| compound | symmetry | method | estimated band gap [eV] |
|---|---|---|---|
| Rh3Bi14 | Fddd | ML-HSE06 | 0.00 |